Surrogate-model predictions

Q: What does ML-predicted HSE06 give for Sn in place of one Ga atom paired with interstitial Co in zinc-blende GaAs (remark: shallow levels aren't counted)?
A: The transition level above valence band (+2/0) is 1.22 eV.

Q: What does ML-HSE06 give for a complex of a Cd_Mg substitution and Lu at a Mg site in rock-salt MgO (remark: shallow levels aren't counted)?
A: The location of ε(+2/+1) above the valence band edge is 0.54 eV.

Task: estimate the estimated HSE06 result for the Ta_Y-Li_i pair in cubic Y2O3 (space group Ia-3) (remark: shallow levels aren't counted).
Answer: thermodynamic -1/-2 level above the valence band 5.62 eV

Task: estimate the estimated HSE06 result for the nearest-neighbour pair of As at a site normally held by O and the K_Sn substitutional defect in litharge-type SnO (remark: shallow levels aren't counted).
Answer: E(-1/-2) − E_VBM 0.58 eV

Q: What does surrogate HSE06 give for Ca replacing Al next to an interstitial vanadium atom in wurtzite aluminum nitride (remark: shallow levels aren't counted)?
A: The E(2+/+) - E_VBM is 2.19 eV.

Q: What does ML-estimated HSE06 give for the Sc_Si-Ta_Si pair in SiGe, ordered as zinc blende (the real alloy is random) (remark: shallow levels aren't counted)?
A: The transition level for 0/-1 relative to the VBM is 0.98 eV.

Q: What does estimated HSE06 give for a complex of W at a site normally held by Hf and Br substituting for O at nearest-neighbour separation in polar orthorhombic HfO2 (remark: shallow levels aren't counted)?
A: The position of the +3/+2 level above the VBM is 2.8 eV.

Task: estimate the ML-predicted HSE06 result for Ga on W's site next to interstitial O in 2H-WS2 (space group P63/mmc) (remark: shallow levels aren't counted).
Answer: 0/-1 level, VBM-referenced 0.28 eV

Task: estimate the ML-HSE06 result for the As_Si-Ca_Si complex in α-quartz SiO2 (remark: shallow levels aren't counted).
Answer: ε(-1/-3) − E_V 6.27 eV

Task: estimate the ML-HSE06 result for Li on Ga's site next to W on Ga's site in wurtzite GaN (space group P63mc) (remark: shallow levels aren't counted).
Answer: energy of the +1/0 transition above the valence band top 2.15 eV

Task: estimate the surrogate HSE06 result for the As_Si substitutional defect next to O occupying one Si site in 4H-SiC (remark: shallow levels aren't counted).
Answer: transition level for +3/+2 relative to the VBM 0.1 eV

Task: estimate the estimated HSE06 result for a complex of an iron atom occupying a boron site and lithium on the boron site in hexagonal BN (remark: shallow levels aren't counted).
Answer: -2/-3 ionization level above the VBM 5.22 eV

Q: What does surrogate HSE06 give for the complex formed by a P dopant on a Se site and a vanadium interstitial in 2H-Se2W (remark: shallow levels aren't counted)?
A: The transition level above valence band (+1/0) is 1.23 eV.

Q: What does ML-HSE06 give for the Mn_i defect in the first coordination shell of Al occupying one C site in C (space group Fd-3m) (remark: shallow levels aren't counted)?
A: The (0/-1) level measured from the valence band maximum is 4.99 eV.

Task: estimate the ML-estimated HSE06 result for In on Zr's site next to Si on Hf's site in HfZrO4 (space group Pc) (an ordered alloy) (remark: shallow levels aren't counted).
Answer: ε(0/-1) − E_V 1.13 eV

Task: estimate the estimated HSE06 result for the Hf_Zr-Re_Zr pair in monoclinic ZrO2 (remark: shallow levels aren't counted).
Answer: transition level above valence band (+1/0) 3.7 eV